Predictions of a model fitted to DFT for known or invented materials.

## Hf₆Pt₁₅RhRu₂ (#1)
ML-r2SCAN meta-GGA results
incompressibility: 244 GPa

## BaIn₁₂La₃PdSr₃ (#47)
ML-GGA-PBEsol results
incompressibility: 46.5 GPa

## HfLi₂NiO₄ (#10)
ML-r²SCAN+U results
incompressibility: 121 GPa

## Li2CuN (P-3m1)
ML-r2SCAN meta-GGA results
incompressibility: 76 GPa

## AuFeRu (#62)
ML-r2SCAN meta-GGA results
incompressibility: 185 GPa

## FeMn₂Ni₉ (#123)
ML-r2SCAN meta-GGA results
incompressibility: 198 GPa

## NiZn5O6 (C2/m)
ML-r2SCAN meta-GGA results
incompressibility: 194 GPa

## Ba6Gd2W3O18 (R-3)
ML-r2SCAN meta-GGA results
incompressibility: 114 GPa